Machine-learning estimates, not calculations

PtSn₂(111)/TeO₂(100) was studied in estimated r2SCAN+rVV10 (remark: this method failed a lab check: work of separation), where its work of separation equals 0.7 J/m². Within estimated r2SCAN+rVV10, TiAl₃(112)/LaAsTe(001) (remark: this method failed a lab check: work of separation) is found to have a work of separation of 1.18 J/m². Sb₂Te(0001)/Ni₂In₃(0001) was studied in estimated r2SCAN+rVV10, where its work of separation equals 1.25 J/m². Na₂Te(110)/MnTiO₃(101̄4) was studied in estimated r2SCAN+rVV10, where its work of separation equals 0.93 J/m². Within estimated r2SCAN+rVV10, Nb₂AlC(101̄0)/In(110) is found to have a work of separation of 1.83 J/m². Within estimated r2SCAN+rVV10, Pm-3m HfIr3(100) on Pm-3m PrMg(111) is found to have a work of separation of 4.17 J/m². CuAu₃(110)/BaNiF₆(112̄0) was studied in estimated r2SCAN+rVV10 (remark: this method failed a lab check: work of separation), where its work of separation equals 1.17 J/m². Pm-3m FeCo(110) on Pm-3m NbIr3(110) was studied in estimated r2SCAN+rVV10, where its work of separation equals 5.12 J/m². Cu(110)/Rb₂SnCl₆(111) was studied in estimated r2SCAN+rVV10 (remark: this method failed a lab check: work of separation), where its work of separation equals 1.03 J/m². NbAs(001)/TaMoN(001) was studied in estimated r2SCAN+rVV10, where its work of separation equals 3.01 J/m². Within estimated r2SCAN+rVV10, Sb₂Te(0001)/ThRh₃(111) is found to have a work of separation of 2.29 J/m². Within estimated r2SCAN+rVV10, ScPt(110)/GdGaO₃(110) (remark: this method failed a lab check: work of separation) is found to have a work of separation of 1.79 J/m². Within estimated r2SCAN+rVV10, Pt(110)/TaN(101̄0) (P6̄2m) is found to have a work of separation of 4.78 J/m². Within estimated r2SCAN+rVV10, CdTe(110)/KO(110) is found to have a work of separation of 0.83 J/m². Mo₂GaC(0001)/K₃Sb(101̄0) was studied in estimated r2SCAN+rVV10 (remark: this method failed a lab check: work of separation), where its work of separation equals 1.24 J/m². Within estimated r2SCAN+rVV10, V₂AlC(0001)/Cr(100) is found to have a work of separation of 4.08 J/m².